Estimates, from a fitted model

Columns: ML-estimated elastic modulus [GPa]; ML-estimated thermal conductivity λ [W m⁻¹ K⁻¹]; ML-estimated hardness [gigapascals]; ML-estimated atomic volume [Å³ per atom]; ML-estimated bulk modulus [gigapascals]
V0.15Ti0.85S [Fm-3m, #225] | 182 3.16 4.97 15.37 124
Fe2Ir2O7 | 228 29.7 12.9 10.41 252
InH12C4N | 14.2 1.81 1.26 9.96 10.5
C2SiZr3 | 298 27.8 5.5 14.82 174
GdCd2B2 | 131 23.3 5.00 16.12 90
CrNiTl | 105 6.8 3.03 16.07 97
GaHf3NSi | 258 12.5 8.5 15.70 177
N8Si5Sr2 | 245 8.6 17.6 12.14 160
CeGaSi | 136 3.11 4.99 21.8 86
SiSrZn | 92 4.41 3.84 24.2 54
Sc1.35Yb0.65Si2O7 | 204 5.1 10.8 11.89 161
Mg2Pr2S6SeSi | 75 0.97 3.66 22.4 58
Cu6O5 | 66 5.6 3.70 11.63 129
HoAl3C3 | 296 10.0 12.0 12.39 164
Li0.162Ta0.38Ti0.378V0.08C | 414 19.1 26.8 10.56 243
Cu0.1Rh0.9 | 315 101 1.54 13.64 242
BaGe1.4In0.6As2 | 67 1.42 3.42 27.2 49.1
PrS12Sr3V4 | 70 0.74 3.19 20.9 56
Ba2ErZn3O7 | 133 1.97 6.4 14.65 111
Al2Mn3Si3 | 224 4.68 8.9 13.01 133
Cr4O12Ti3 | 263 3.85 13.4 10.17 179
Yb0.72La0.28Co2 | 99 12.0 3.97 15.70 106
Hf0.2Nb0.8C0.94 | 476 34.2 21.3 11.35 285
Ti0.6V0.4C [Fm-3m] | 476 27.7 34.1 9.88 255
Cu2Ga0.11Ge0.89Se3 | 56 1.57 2.56 21.7 48.0
CeGaScZr | 79 5.7 3.24 24.3 62
C2Hf3Si | 320 28.8 6.3 14.26 197
tin carbide (SnC) | 226 161 13.2 15.80 139
Si0.73Ge0.27 [Fd-3m, #227] | 147 61 9.7 20.6 90
SnTe3 | 32.3 3.62 0.76 32.3 27.0
yttrium zirconate (Y2Zr2O7) | 233 2.21 12.5 13.08 167
Al0.8Co6.32W0.528C0.352 | 225 10.0 6.5 11.25 210